Machine-learning estimates, not calculations

When hexagonal TaB2(10-11)/tetragonal V8N(100) is calculated with surrogate r²SCAN+rVV10, the ideal work of separation is 5.4 J/m2. We ran surrogate r²SCAN+rVV10 on rutile IrO2(100)/rhombohedral BiFeO3(11-20) (remark: this method failed a lab check: work of separation) and found that its ideal work of separation is 3.1 J/m2. We ran surrogate r²SCAN+rVV10 on P42/mnm IrO2(100) on Pm-3m TiRe(111) and found that its ideal work of separation is 5.1 J/m2. We ran surrogate r²SCAN+rVV10 on cubic LaNi2(111)/orthorhombic FeAl3Si2(001) and found that its ideal work of separation is 2.9 J/m2. We ran surrogate r²SCAN+rVV10 on P4/mmm CuAu(001) on I4/mcm Ni2B(101) and found that its ideal work of separation is 4 J/m2. We ran surrogate r²SCAN+rVV10 on spinel ZnCr2O4(100)/cubic CuI(100) and found that its ideal work of separation is 0.9 J/m2. When perovskite LaLuO3(100)/orthorhombic SrZrO3(001) is calculated with surrogate r²SCAN+rVV10, the ideal work of separation is 2.8 J/m2. When tetragonal NbP(101)/trigonal Ta2C(10-10) is calculated with surrogate r²SCAN+rVV10, the ideal work of separation is 5 J/m2.